Estimated by a model fitted to DFT

With estimated r2SCAN+rVV10, we obtain for Pm-3m ZrRh3(111) on P63/mmc Hf3Al3C5(0001) a work of separation of 4.06 J/m².

With estimated r2SCAN+rVV10, we obtain for Fd-3m LaRu2(110) on P-62m TaN(10-11) a work of separation of 3.62 J/m².

Calculations on a CrO2(110) (P42/mnm)/Ag2BaSnS4(010) (I222) junction with estimated r2SCAN+rVV10 (remark: this method failed a lab check: work of separation) yield a work of separation of 0.68 J/m².

With estimated r2SCAN+rVV10, we obtain for an YCo5(0001) (P6/mmm)/BaHCl(001) (P4/nmm) junction (remark: this method failed a lab check: work of separation) a work of separation of 0.73 J/m².

With estimated r2SCAN+rVV10, we obtain for the CuAl2-structured Mo2B(101)–Cd(0001) interface (remark: this method has passed no lab check, and failed one on pairs that react) a work of separation of 2.4 J/m².

With estimated r2SCAN+rVV10, we obtain for Pmc21 InGaN2(100) [wurtzite (11-20)] on P63mc ZnO(11-20) a work of separation of 3.43 J/m².

With estimated r2SCAN+rVV10, we obtain for a Co2MnSn(110) (Fm-3m)/V(110) (Im-3m) junction a work of separation of 5.18 J/m².

Calculations on a Ni3Sn4(100) (C2/m)/BiOF(001) (P4/nmm) junction with estimated r2SCAN+rVV10 (remark: this method failed a lab check: work of separation) yield a work of separation of 0.78 J/m².

Calculations on P63/mmc Ru(0001) on F-43m LiZnP(110) with estimated r2SCAN+rVV10 (remark: this method failed a lab check: work of separation) yield a work of separation of 2.64 J/m².

With estimated r2SCAN+rVV10, we obtain for a MgAg(110) (Pm-3m)/SrTiO3(110) (Pm-3m) junction (remark: this method failed a lab check: work of separation) a work of separation of 1.22 J/m².

Calculations on a MgO(100) (Fm-3m)/CaGe2O5(100) (P-1) junction with estimated r2SCAN+rVV10 yield a work of separation of 0.6 J/m².

Calculations on a KTaO3(110) (Pm-3m)/GeSe(001) (Pnma) junction with estimated r2SCAN+rVV10 yield a work of separation of 0.79 J/m².

With estimated r2SCAN+rVV10, we obtain for a Mn2Au(001) (I4/mmm)/Na2S(111) (Fm-3m) junction (remark: this method failed a lab check: work of separation) a work of separation of 0.66 J/m².

Calculations on a Ru5Si3(110) (Pbam)/CdZnTe2(100) (P-4m2) [zincblende (110)] junction with estimated r2SCAN+rVV10 (remark: this method failed a lab check: work of separation) yield a work of separation of 1.81 J/m².

Calculations on an Al2O3(11-23) (R-3c)/CaGeN2(110) (I-42d) junction with estimated r2SCAN+rVV10 yield a work of separation of 1.99 J/m².

With estimated r2SCAN+rVV10, we obtain for the HfO2(210) (polar orthorhombic hafnia type)–Li(110) interface (remark: this method failed a lab check: a work of adhesion's change between two substrates) a work of separation of 1.55 J/m².